Estimated by a model fitted to DFT

Q: What does ML-r2SCAN+rVV10 give for bcc W(111)/cubic ScAs(100)?
A: The ideal work of separation is 2.64 J m⁻².

Q: What does ML-r2SCAN+rVV10 give for cubic TiRu(110)/orthorhombic KAs(001) (remark: this method failed a lab check: work of separation)?
A: The ideal work of separation is 1.58 J m⁻².